Estimated by a model fitted to DFT

* 4H-SiC (P63mc), substitutional Au on the C site immediately neighbouring the Zn-on-Si substitution: ML-predicted HSE06 (remark: shallow levels aren't counted) transition level below conduction band (+1/0) 2.61 eV
* wurtzite GaN, interstitial Fe atom carrying total charge +3: ML-predicted r2SCAN long-range migration barrier 1.51 eV